Estimated by a model fitted to DFT

According to ML-r2SCAN, Ca migration by the interstitial mechanism in Cu2O (Pn-3m) (cuprite, charge +2) has a migration enthalpy of 0.35 eV.
At the ML-estimated HSE06 level, Si at an O site paired with an Y_Zr substitution in monoclinic ZrO2 (remark: shallow levels aren't counted) shows a ε(+5/+3) above the valence band maximum of 2.5 eV.
According to estimated HSE06, a complex of Pd at a Si site and a Sn_Ge substitution in zinc-blende SiGe (an ordered alloy) has a binding energy (positive if they attract) (Pd_Si(-1) + Sn_Ge(0) → Pd_Si–Sn_Ge(-1)) of 0.19 eV.
At the estimated HSE06 level, a nearest-neighbor pair of interstitial F and Au at a Ge site in diamond-cubic Ge shows a binding energy for Au_Ge(0) + F_i(+1) → Au_Ge–F_i(+1) of 0.49 eV.
According to estimated r2SCAN, Li_Ga + V_Ga complex with charge -5 in zinc-blende GaAs has a migration barrier of 1.81 eV.
At the ML-HSE06 level, the Cu_Hf-Lu_Hf pair in m-HfO2 shows a stabilization energy of the pair in Cu_Hf(+1) + Lu_Hf(0) → Cu_Hf–Lu_Hf(+1) of 0.9 eV.
At the ML-HSE06 level, Br on the O sublattice in the first coordination shell of the Cd_Si substitutional defect in α-quartz SiO2 shows a binding energy (positive if they attract) (Fermi level at mid-gap) of 3.28 eV.
At the ML-estimated HSE06 level, Sn substituting for Si paired with Be occupying one Si site at nearest-neighbour distance in β-Si3N4 (remark: shallow levels aren't counted) shows a location of ε(0/-1) above the valence band edge of 0.81 eV.
At the ML-predicted HSE06 level, interstitial O directly beside La on the Zn sublattice in zinc-blende ZnS shows a binding energy (positive if they attract) (between neutral defects) of 0.87 eV.
At the surrogate r2SCAN level, vacancy-mediated In_Si (V_Si partner) in the 0 charge state in 4H-SiC shows a migration barrier of 5.77 eV.
At the ML-HSE06 level, bromine hopping via vacancies in Sc2O3 (Ia-3) (bixbyite, on O's site, paired with a vacancy of O, charge -1) shows a kinetic barrier to long-range diffusion of 3.34 eV.
At the ML-estimated r2SCAN level, S(O) diffusing via V(O) [+2] in garnet Y3Al5O12 shows a migration barrier of 2.18 eV.
At the surrogate HSE06 level, the K_La-Cu_i complex in rhombohedral perovskite LaAlO3 shows a binding energy (Fermi level at the conduction band's bottom) of 0.07 eV.
At the ML-predicted HSE06 level, As on Mg's site next to Se on O's site in rock-salt MgO (remark: shallow levels aren't counted) shows a (+1/-1) level measured from the valence band maximum of 4.79 eV.
According to surrogate HSE06, a single Te atom replacing P directly beside one Ta atom in place of a host Ga atom in zinc-blende GaP (F-43m) (remark: shallow levels aren't counted) has a ε(+3/+2) − E_V of 0.22 eV.
At the estimated HSE06 level, substitutional beryllium on the silicon sublattice next to a chlorine atom occupying an oxygen site in Si2N2O (Cmc21) shows a binding energy (positive if they attract) (Be_Si(0) + Cl_O(+1) → Be_Si–Cl_O(+1)) of 1.86 eV.